Q: What does an ML model of the study of adsorption in HSE06+D4 (starting from r2SCAN's structures) give for the (10-13) surface of MoMn2Ag in P63/mmc?
A: The H adsorption energy (HSE06+D4) is -0.8 eV.

Q: What does ML-r2SCAN+rVV10 with HSE06 band edges give for TiN(001) in contact with CaZrO3(001)?
A: The ΦBn is 1.2 eV.

Task: estimate the ML-r²SCAN result for the (100) surface of In2ON in Fd-3m.
Answer: surface formation energy 0.5 J/m2

Q: What does ML-HSE06 give for PdAl2Na4F12 in P63mc, hexagonal?
A: The electronic contribution to the dielectric constant is 2.0.

Task: estimate the ML-r2SCAN+U result for N4U5O25 in I-4, tetragonal (remark: without LO-TO splitting).
Answer: highest Γ-point phonon frequency 1434 cm⁻¹

Task: estimate the ML-r²SCAN result for TaSi2/diamond(110).
Answer: interface energy 4.2 J/m2

Q: What does ML-r²SCAN give for Nb2CoO6 in P42/mnm, tetragonal?
A: The E_f is -2.6 eV atom⁻¹.

Task: estimate the ML-r²SCAN result for the (112) surface of KRa2O(AsO4) in I4/mcm.
Answer: E_vac − E_VBM 2.8 eV

Q: What does ML-r2SCAN+rVV10 give for Bi2InSe4I in Cmcm?
A: The compression modulus is 32 GPa.

Task: estimate the ML-r2SCAN with HSE06's shift result for amorphous W51Si49 oxynitride with 50% N (remark: a learned potential made the glass; this method failed a lab check).
Answer: predicted Tauc band gap 3.2 eV

Q: What does ML-r2SCAN with HSE06's shift give for amorphous Zr83Hf17 oxynitride with 11% N (remark: a learned potential made the glass; this method failed a lab check)?
A: The predicted Tauc band gap is 4.0 eV.

Q: What does ML-r²SCAN give for amorphous 42.9Y2O3·57.1SiO2 (remark: a learned potential made the glass)?
A: The predicted band gap including tail states is 4.5 eV.

Q: What does ML-r2SCAN+rVV10 with HSE06 band edges give for hexagonal WC(10-11) on a cubic MgS(100) substrate (remark: this method failed a lab check)?
A: The ΦBn is 1.0 eV.

Q: What does ML-PBE0 give for Al4Y2Ba6O15 in C2, monoclinic (remark: without LO-TO splitting)?
A: The highest Γ-point phonon frequency is 872 cm⁻¹.

Task: estimate the ML-r2SCAN+rVV10 result for a-Si0.7W0.22La0.08O1.327N0.569 (remark: a learned potential made the glass).
Answer: ΔEf -2.3 eV atom⁻¹

Q: What does ML-r2SCAN with HSE06 band edges give for barium on the sulfur site in SiS2 in I-42d, tetragonal (remark: further charges may be stable)?
A: The transition level ε(0/-) measured from the VBM is 3.2 eV.

Q: What does ML-r²SCAN give for BaKBAs2O8 in P-1, triclinic (at 300 K)?
A: The monoisotopic lattice thermal conductivity is 1.1 W/m-K.

Q: What does ML-r²SCAN give for ScRh7 in Fm-3m?
A: The room-temperature resistivity is 9 uOhm cm.

Task: estimate the ML-r²SCAN result for Ga4Cu2PdCa in R-3m, rhombohedral.
Answer: plasma frequency 5.8 eV

Q: What does ML-r²SCAN give for Mo2LaNaO8 in I-4m2, tetragonal?
A: The CBM effective mass is 1.2 mₑ.

Task: estimate the ML-HSE06 result for scandium on the cadmium site in CdAg2GeTe2Se2 in C2, monoclinic (remark: further charges may be stable).
Answer: transition level ε(+/0) measured from the VBM 0.8 eV

Task: estimate the ML-r2SCAN+rVV10 result for amorphous 64PbO·36SnO2 (remark: a learned potential made the glass).
Answer: modulus of elasticity in tension 42 GPa

Q: What does ML-r2SCAN+rVV10 give for the monolayer WSSe (Se side down)/TaN(110) interface?
A: The unrelaxed interfacial cleavage energy is 1.1 J/m2.

Q: What does ML-r²SCAN give for Pb4C3O in P42/mbc, tetragonal?
A: The room-temperature resistivity is 32 uOhm cm.

Task: estimate the ML-r²SCAN result for amorphous Hf49Ti24Y16Si11 oxide (remark: a learned potential made the glass).
Answer: static relative permittivity 19

Task: estimate the ML-r2SCAN+rVV10 result for Mo6Cr3H4Se6S14 in Cmmm, orthorhombic (remark: without LO-TO splitting).
Answer: highest Γ-point phonon frequency 1595 cm⁻¹

Task: estimate the ML-HSE06 result for InCa2O3Br in Pnna, orthorhombic.
Answer: predicted energy band gap 4.1 eV

Q: What does ML-PBEsol give for the (001) surface of UZr2Nb3 in C2/m?
A: The workfunction is 3.4 eV.

Task: estimate the ML-HSE06 result for Co3Cr5Li3O15 in Imma, orthorhombic.
Answer: predicted energy band gap 0.8 eV

Q: What does ML-r²SCAN give for Tc2GaKO6 in I4/mmm, tetragonal?
A: The CBM effective mass is 2.0 mₑ.

Q: What does ML-r²SCAN give for a-Ge47Sb10Se43 (remark: a learned potential made the glass)?
A: The static relative permittivity is 23.

Q: What does ML-r²SCAN give for Na in the Ti matrix (T = 550 K)?
A: The grain boundary segregation free energy is -0.3 eV.